Mn3CoB2 (Fmm2); ML-DFT-r2SCAN; estimated bandgap energy 0.00 eV
SrCrO3 (strontium chromite) (Pm-3m, no. 221); ML-r²SCAN+U; free-carrier plasma frequency 2.35 eV